Machine-learning estimates, not calculations

[ML-r2SCAN+rVV10] LaCuO3(01-12)/Nb3Sn(100) junction: W_sep = 7.17 J m⁻²
[ML-r2SCAN+rVV10] In(101)/K2SnCl6(111) junction (remark: this method failed a lab check: work of separation): W_sep = 0.24 J m⁻²